Estimates from a network trained on simulations for possibly hypothetical materials (not simulated directly):

With ML-r2SCAN with HSE06 band edges, we obtain for a Nb3Rh contact to InAs(110) (remark: this method failed a lab check) an n-type SBH of -0.43 eV.

With ML-r2SCAN with HSE06 band edges, we obtain for a Rh2Sn contact to Si(110), with Sb segregation (remark: this method failed a lab check) an n-type SBH of 0.51 eV.

Calculations on a Zr3Cu4Si2 contact to 3C-SiC(001) with ML-r2SCAN with HSE06 band edges (remark: this method failed a lab check) yield an n-type SBH of 0.29 eV.

With ML-r2SCAN with HSE06 band edges, we obtain for a RhGe contact to CdSe(0001) (remark: this method failed a lab check) an n-type SBH of -0.02 eV.

Calculations on a Zr2Si contact to H-terminated diamond(110) with ML-r2SCAN with HSE06 band edges (remark: this method failed a lab check) yield an n-type SBH of 4.63 eV.

Calculations on Pd5B2 on BAs(001) with ML-r2SCAN with HSE06 band edges (remark: this method failed a lab check) yield an n-type SBH of 1.42 eV.

Calculations on an Ir contact to β-Ga2O3(001) with ML-r2SCAN with HSE06 band edges (remark: this method failed a lab check) yield an n-type SBH of 1.27 eV.

With ML-r2SCAN with HSE06 band edges, we obtain for a RhSb contact to O-terminated diamond(110) (remark: this method failed a lab check) an n-type SBH of 3.79 eV.